Crystal & Space group & Case & Functional & VBM depth below vacuum [eV] \\
\hline
trigonal Sn$_3$(PO$_4$)P & P3 & (11-20) surface & ML-r2SCAN & 4.90 \\
orthorhombic ordered Mg$_{0.5}$Zn$_{0.5}$S & Pna2$_1$ & (010) surface & ML-r2SCAN+rVV10 & 6.64 \\
trigonal Cu$_3$AsO$_4$ & P-3m1 & (0001) surface & ML-r2SCAN+rVV10 & 4.99 \\
orthorhombic NaZn$_4$P$_3$ & Cmcm & (010) surface & ML-r2SCAN & 3.93 \\
Li4CoFeS4 & P3m1 & (10-10) surface & ML-r2SCAN & 3.96 \\
orthorhombic disodium selenide & Cmcm & (100) surface & ML-r2SCAN+D4 & 4.20 \\
rhombohedral Ge$_3$Ir$_2$Se$_3$ & R-3 & (10-11) surface & ML-r2SCAN+rVV10 & 5.02 \\
hexagonal LaMg$_2$ZnP$_3$ & P6$_3$/mmc & (10-10) surface & ML-r2SCAN & 4.49 \\
monoclinic Rb$_3$SrGe$_2$Te$_5$ & C2/c & (010) surface & ML-r2SCAN+rVV10 & 3.80 \\
monoclinic Sn$_2$Ti(SeO$_3$)$_4$ & P2$_1$/c & (100) surface & ML-r2SCAN+U+rVV10 & 6.40 \\
triclinic KNaSe$_2$O$_7$ & P-1 & (010) surface & ML-r2SCAN+rVV10 & 7.74 \\
CaVCoAsSeO6 & P21/c & (10-2) surface & ML-r2SCAN+rVV10 & 4.56 \\
triclinic cupric tungstate & P-1 & (010) surface & ML-r2SCAN+U+rVV10 & 7.47 \\
Ni3MnLu2O8 & Imma & (110) surface & ML-r2SCAN+U & 4.98 \\
(SeF3)(LaF4) & Pnma & (110) surface & ML-r2SCAN & 8.54 \\
monoclinic CdBeSe$_2$ & Cm & (31-1) surface & ML-r2SCAN+rVV10 & 6.09 \\